Machine-learning estimates, not calculations

Task: estimate the surrogate HSE06 result for a Cᵢ-Nᵢ pair in wurtzite gallium nitride.
Answer: binding energy (> 0 is attractive) for (Cᵢ-Nᵢ)× from Cᵢ× + Nᵢ× 2.25 eV

Task: estimate the ML-HSE06 result for a Pd(Si)-Liᵢ pair in silicon-I.
Answer: binding energy (> 0 is attractive) for (Pd(Si)-Liᵢ)′ from Pd(Si)′ + Liᵢ• + e⁻ 0.9 eV